ML-r2SCAN+U predicts that Co₄CsO₁₀Sc₃ (space group P2₁/c) has a conduction-band effective mass of 7.8 mₑ.